Estimates, from a fitted model

ML-estimated heat of formation [eV per atom]
ZnCr3 is 0.00
AuO4V is -1.4
LiBr0.8I0.2 is -1.7
Ce1.1Y0.9O3 is -3.9
BaSe2S5 (P2_1/c, no. 14) is -0.63
HSTm is -1.7
LiAgSe is -0.73
MoCe2O5 is -3.2